Surrogate-model predictions

Calculations on the Pt(100)/Sc5Si3(10-10) interface with ML-r²SCAN+rVV10 yield a work of separation of 5.39 J/m². Calculations on the HoS(100)/LaGa2(10-12) interface with ML-r²SCAN+rVV10 yield a work of separation of 1.32 J/m². With ML-r²SCAN+rVV10, we obtain for the Ta3Al2C(100)/K2SnCl6(100) interface (remark: this method failed a lab check: work of separation) a work of separation of 1.28 J/m². With ML-r²SCAN+rVV10, we obtain for the Ti3AlC(110)/CoGa3(100) interface a work of separation of 3.96 J/m². With ML-r²SCAN+rVV10, we obtain for the SrAl4O7(100)/MgB4(001) interface a work of separation of 1.21 J/m². Calculations on the TiAl(101)/BeS(110) interface with ML-r²SCAN+rVV10 (remark: this method failed a lab check: work of separation) yield a work of separation of 1.29 J/m². With ML-r²SCAN+rVV10, we obtain for the MnAl(001)/La2O2S(01-11) interface (remark: this method failed a lab check: work of separation) a work of separation of 1.25 J/m². Calculations on the Ge2As2Te5(0001)/CaZn2P2(0001) interface with ML-r²SCAN+rVV10 yield a work of separation of 0.5 J/m². With ML-r²SCAN+rVV10, we obtain for the Nb3Pt(111)/TaTe2(20-1) interface a work of separation of 2.5 J/m². Calculations on the Mo(111)/YSF(0001) interface with ML-r²SCAN+rVV10 (remark: this method failed a lab check: work of separation) yield a work of separation of 1.12 J/m². Calculations on the Mo2GaC(0001)/TiIr3(111) interface with ML-r²SCAN+rVV10 yield a work of separation of 5.68 J/m². Calculations on the LaSn3(111)/Al(100) interface with ML-r²SCAN+rVV10 yield a work of separation of 1.41 J/m². With ML-r²SCAN+rVV10, we obtain for the PaAs2(001)/Zr5Te4(110) interface a work of separation of 1.09 J/m². With ML-r²SCAN+rVV10, we obtain for Al3Sc(111) on V2C(110) (ζ-Fe2N structure) (remark: this method has passed no lab check, and failed one on pairs that react) a work of separation of 3.27 J/m². Calculations on the CaTi2O4(001)/TeO2(100) interface with ML-r²SCAN+rVV10 (remark: this method failed a lab check: work of separation) yield a work of separation of 2.29 J/m². With ML-r²SCAN+rVV10, we obtain for the FeF2(110)/CuNbO3(110) interface a work of separation of 1.26 J/m².